{"compound": "Y2Ni4SbP3", "space_group": "Pm", "method": "ML-DFT (r2SCAN)", "interband ε2 (1 eV)": 24.7}
{"compound": "LaYMgZn", "space_group": "P4mm", "method": "ML-DFT (r2SCAN)", "interband ε2 (1 eV)": 37.5}